Surrogate-model predictions

Crystal & Method & Remark & Interfacial work of separation [J/m²] \\
\hline
interface between TiAl(101) and TaN(10−11) (ε-TaN type) & ML-estimated r²SCAN+rVV10 & this method has passed no lab check, and failed one on pairs that react & 3.47 \\
Ti2AlN(0001) with a BaMoO3(100) overlayer & ML-estimated r²SCAN+rVV10 & - & 3.91 \\
Pnnm FeAs2(001) on Pmn21 Cu2MgSiSe4(010) & ML-estimated r²SCAN+rVV10 & - & 0.84 \\
Fm-3m Co2MnAl(100) on I4/mcm Mo2B(001) & ML-estimated r²SCAN+rVV10 & - & 5.55 \\
interface between Rh(111) and B-terminated aluminium diboride-type HfB2(0001) & ML-estimated r²SCAN+rVV10 & this method has passed no lab check, and failed one on pairs that react & 5.39 \\
SmSF(001) with a WSe2(0001) overlayer & ML-estimated r²SCAN+rVV10 & - & 0.27 \\
ScAlO3(100) with a K2SnCl6(110) overlayer & ML-estimated r²SCAN+rVV10 & - & 0.5 \\
Fm-3m Fe3Al(110) on Fd-3m MgAl2O4(110) & ML-estimated r²SCAN+rVV10 & this method failed a lab check: work of separation & 1.76 \\